Surrogate-model predictions

zinc-blende CdTe, nearest-neighbour pair of an interstitial Be atom and the Ge_Cd substitutional defect
functional: surrogate HSE06
binding energy (positive if they attract) (Fermi level at mid-gap): 0.36 eV

monoclinic HfO2, nearest-neighbour configuration of Be at an interstitial site and the Y_Hf substitutional defect
functional: ML-predicted HSE06
binding energy, neutral complex from neutral partners: 3.81 eV